crystal  symmetry  functional  remark  result
ZnCdSe (18.75% Zn)/Al0.6875Ga0.3125As0.4375Sb0.5625 heterojunction, pseudomorphic on In0.8125Al0.1875As(001)  -  ML-HSE06 + spin-orbit coupling  this method failed a lab check  band offset VBM(Zn0.1875Cd0.8125Se) − VBM(Al0.6875Ga0.3125As0.4375Sb0.5625) -1.06 eV
PtGa2 deposited on AlAs(110)  -  ML-r2SCAN  -  interfacial energy 0.89 J/m2
RbGa2AsS2  P-31m, No. 162  ML-G0W0 with spin-orbit coupling  -  estimated E_gap 2.36 eV
Im-3m Na(100) on P63mc AlN(10-10)  -  ML-r2SCAN+rVV10  this method failed a lab check  work of separation (WoS) 0.90 J/m2